Estimates, from a fitted model

For each compound: ML-estimated thermal conductivity [W/mK]; ML-estimated bulk modulus [GPa]; ML-estimated volume per atom [Å³]; ML-estimated Debye temperature [K]; ML-estimated formation enthalpy per atom [eV/atom]
BeGeAsP: 26.0 90 18.45 460 -0.28
Br2Dy4O11W2: 2.01 110 14.78 320 -3.06
PbSb2H2Cl14 (P21/c): 0.59 10 27.1 140 -0.79
Br6Cs4Se: 0.367 11 39.8 110 -1.51
holmium magnesium oxide (Ho1.97Mg0.03O3): 7.3 150 14.78 390 -3.91
EuNaS4Si: 1.57 36 23.1 240 -1.49
thallium gallium oxide (TlGaO2): 2.64 67 15.92 240 -1.57
praseodymium aluminum lead oxide (PrAlPbO5): 2.70 140 12.85 410 -2.61
holmium aluminum rhodium carbide (HoAl2.8Rh0.2C3): 6.7 160 12.53 620 -0.51
lutetium manganese telluride (Lu7Mn2Te2): 1.36 64 24.8 190 -0.63
GeTe5: 3.38 29 31.8 150 -0.05
Bi2Cl3Cs3F6: 0.427 20 25.2 160 -2.33
cesium potassium rubidium sulfide (Cs0.75KRb0.25S): 0.79 19 35.3 170 -1.31
CaTi3O7: 2.24 150 11.61 590 -3.34
strontium copper selenide (SrCu2Se2): 1.29 59 20.8 230 -1.03
K-Ga-Ir compound KGaIr: 11.6 38 24.7 180 -0.24
IrB2: 38.6 310 9.13 420 -0.17
ZrC0.9118Co0.0282: 27.3 220 13.26 680 -1.04
magnesium zinc oxide (Mg0.8Zn0.2O): 9.6 160 9.43 790 -2.85
Bi-Cd-Yb compound Bi2Cd2Yb: 1.95 43 29.5 140 -0.39
Ca2Ge0.7Si0.3: 1.19 39 28.3 320 -0.64
potassium calcium oxide (K3CaO3): 2.26 45 19.25 340 -1.86
ZnSnP1.6As0.4: 3.64 69 23.0 340 -0.29
Ba0.75Sr0.25F2 (Fm-3m): 3.23 59 18.91 300 -4.19